Q: What does an ML model of a dielectric-dependent hybrid + SOC give for β-In0.25Ga1.75O3/β-Al0.5In0.5GaO3 on β-Ga2O3(−201) (remark: this method failed a lab check)?
A: The band offset CBM(β-Al0.5In0.5GaO3) − CBM(β-In0.25Ga1.75O3) is 0.14 eV.

Task: estimate the ML-r2SCAN result for orthorhombic IrAu2 [Cmcm].
Answer: formation energy from the elements 0.18 eV atom⁻¹

Task: estimate the ML-HSEsol result for cubic Ca3LaAs3 [P213].
Answer: formation energy from the elements -1.48 eV atom⁻¹

Task: estimate the ML-HSE06 result for amorphous Mg53As33Sr14 oxide (remark: a learned potential made the glass).
Answer: predicted bandgap with tail states 4.71 eV

Q: What does ML-r2SCAN+rVV10 give for a neutral S vacancy in Cu2CdSiTe2S2 [C2] (S-rich)?
A: The ΔE_f is 2.69 eV.

Q: What does ML-r2SCAN+rVV10 give for monoclinic C10Cs6AgNO2 [C2/c]?
A: The average electron effective mass is 1.59 mₑ.

Task: estimate the ML-r2SCAN+U result for orthorhombic HfZrSnO6 [I222] (remark: without LO-TO splitting).
Answer: ω_max(Γ) 752 cm^-1

Task: estimate the ML-r2SCAN result for a (100)-oriented surface of monoclinic RbMgPO4 [P21].
Answer: VBM depth below vacuum 5.45 eV

Task: estimate the ML-r2SCAN+rVV10 result for TaOBr3 [P42/mnm].
Answer: m_h* 1.80 mₑ

Task: estimate the ML model of a dielectric-dependent hybrid + SOC result for the β-Al1.25In0.25Ga0.5O3/β-(AlxGa1−x)2O3 (x = 0.75) heterojunction, pseudomorphic on β-Ga2O3(010) (remark: this method failed a lab check).
Answer: band offset VBM(β-Al1.25In0.25Ga0.5O3) − VBM(β-Al1.5Ga0.5O3) -0.02 eV

Task: estimate the ML-r2SCAN+rVV10 result for bilayer NiSe2Br2 (remark: this method failed a lab check).
Answer: work of separation W_sep 0.258 J/m²

Q: What does ML-r2SCAN+rVV10 give for a Rh(001)/fluorite-type SrF2(111) stack (remark: this method failed a lab check)?
A: The W_sep is 0.62 J/m².

Q: What does ML-HSE06 give for tetragonal AmOBr [P4/nmm]?
A: The predicted energy gap is 2.37 eV.

Q: What does ML-r2SCAN with HSE06 band edges give for Mo on Zn's site in Zn2Mo3O8 [P63mc] (in the growth that favours it most) (remark: further charges may be stable)?
A: The defect formation energy with E_F halfway between the VBM and CBM is 0.35 eV.

Q: What does ML-HSE06 + SOC give for In0.5Ga0.5As0.9375Sb0.0625/In0.25Al0.375Ga0.375Sb on GaSb(001) (remark: this method failed a lab check)?
A: The band offset VBM(In0.5Ga0.5As0.9375Sb0.0625) − VBM(In0.25Al0.375Ga0.375Sb) is -0.30 eV.

Task: estimate the ML-HSE06 result for cubic Ra2GdPaO6 [Fm-3m].
Answer: electronic dielectric constant 3.90